Estimated by a model fitted to DFT

* cubic Ag (111)/cubic InP (111)A interface: surrogate r2SCAN+rVV10 (remark: this method failed a lab check: work of separation) work of separation 1.18 J/m²
* R-3c IrF3(01-12) on R-3c Cr2O3(01-12): surrogate r2SCAN+rVV10 work of separation 1.88 J/m²
* rhombohedral PdCoO₂ (0001)/cubic Nb₃Pt (110) interface: surrogate r2SCAN+rVV10 work of separation 5.46 J/m²
* cubic Nb (110)/rhombohedral CuInO₂ (01-12) interface: surrogate r2SCAN+rVV10 (remark: this method failed a lab check: work of separation) work of separation 2.61 J/m²
* monoclinic SrBi₂O₄ (100)/tetragonal Cu₂CdGeTe₄ (110) interface: surrogate r2SCAN+rVV10 work of separation 0.43 J/m²
* orthorhombic BaAu₂P₄ (001)/hexagonal CaP (10-10) interface: surrogate r2SCAN+rVV10 work of separation 1.67 J/m²
* monoclinic Pt₃Si (10-1)/cubic Nb (110) interface: surrogate r2SCAN+rVV10 work of separation 4.58 J/m²
* Na (110) deposited on TaN (110) (rock salt structure): surrogate r2SCAN+rVV10 (remark: this method has passed no lab check, and failed one on pairs that react) work of separation 1.78 J/m²